Estimated by a model fitted to DFT

Compound; Theory; Remark; Result
Mg (0001) grown on cubic CdSe (111)A; ML-estimated r2SCAN+rVV10; this method failed a lab check: work of separation; work of separation per unit area 1.06 J m⁻²
K3AuO (110) grown on K2PdCl4 (100); ML-estimated r2SCAN+rVV10; -; work of separation per unit area 0.62 J m⁻²
NbAs (001) grown on AlF3 (01-12); ML-estimated r2SCAN+rVV10; this method failed a lab check: work of separation; work of separation per unit area 1.07 J m⁻²
Se (10-10) grown on K2O (111); ML-estimated r2SCAN+rVV10; -; work of separation per unit area 0.41 J m⁻²
Mo2B (101) grown on Nb2B3 (010); ML-estimated r2SCAN+rVV10; -; work of separation per unit area 4.66 J m⁻²
Co2MnSn (111) grown on ZrSi2 (010); ML-estimated r2SCAN+rVV10; -; work of separation per unit area 4.41 J m⁻²
Co2Si (100) grown on Pt3Ge2 (100); ML-estimated r2SCAN+rVV10; -; work of separation per unit area 3.9 J m⁻²
HfO2 (010) (Pbca) grown on YScO3 (110); ML-estimated r2SCAN+rVV10; -; work of separation per unit area 3 J m⁻²
Cr (110) coating on Zr-terminated CaZrO3 (010); ML-estimated r2SCAN+rVV10; this method failed a lab check: a work of adhesion's change between two substrates; interface separation energy 1.91 J m⁻²
HfRu (100) grown on OsAl2 (001); ML-estimated r2SCAN+rVV10; this method failed a lab check: work of separation; work of separation per unit area 6.17 J m⁻²
HfSi (001) grown on SrZnO2 (001); ML-estimated r2SCAN+rVV10; this method failed a lab check: work of separation; work of separation per unit area 1.81 J m⁻²
PbS (100) grown on RuAs2 (010); ML-estimated r2SCAN+rVV10; -; work of separation per unit area 0.76 J m⁻²
WC (10-10) grown on TiAl (110); ML-estimated r2SCAN+rVV10; -; work of separation per unit area 5.05 J m⁻²
Pm-3m HoTl(100) on Im-3 IrP3(100); ML-estimated r2SCAN+rVV10; this method failed a lab check: work of separation; work of separation per unit area 3.71 J m⁻²
P6222 NbGe2(10-10) on R-3m AgInO2(01-12); ML-estimated r2SCAN+rVV10; this method failed a lab check: work of separation; work of separation per unit area 1.94 J m⁻²
Nb2Se (001) grown on InGaZnO4 (11-20); ML-estimated r2SCAN+rVV10; this method failed a lab check: work of separation; work of separation per unit area 1.19 J m⁻²
P42/mnm IrO2(110) on Fm-3m NaCl(110); ML-estimated r2SCAN+rVV10; this method failed a lab check: work of separation; work of separation per unit area 0.89 J m⁻²
ZrSi2 (010) grown on Ba3SiO5 (001); ML-estimated r2SCAN+rVV10; this method failed a lab check: work of separation; work of separation per unit area 1.33 J m⁻²
Pd (001) coating on Ta-terminated Ta2AlC (0001); ML-estimated r2SCAN+rVV10; this method has passed no lab check, and failed one on pairs that react; interface separation energy 5.73 J m⁻²
Pt (001) coating on NaTaO3 (001); ML-estimated r2SCAN+rVV10; this method failed a lab check: a work of adhesion's change between two substrates; interface separation energy 1.14 J m⁻²
I-42d CuBSe2(101) on F-43m ZnS(100); ML-estimated r2SCAN+rVV10; -; work of separation per unit area 1.06 J m⁻²
VIr3 (100) grown on Ba3In2O6 (001); ML-estimated r2SCAN+rVV10; this method failed a lab check: work of separation; work of separation per unit area 1.82 J m⁻²
BaSrTi2O6 (110) [perovskite (100)] grown on Na2Se (111); ML-estimated r2SCAN+rVV10; -; work of separation per unit area 1.02 J m⁻²
P3121 Te(10-10) on Fddd Sc2S3(001); ML-estimated r2SCAN+rVV10; -; work of separation per unit area 0.38 J m⁻²